Machine-learning estimates, not calculations

ML-predicted HSE06 run on diamond-cubic Ge in Fd-3m, nearest-neighbor pair of a Li_i interstitial and substitutional Zr on the Ge sublattice finished: binding energy (positive if they attract) (between neutral defects) = 0.13 eV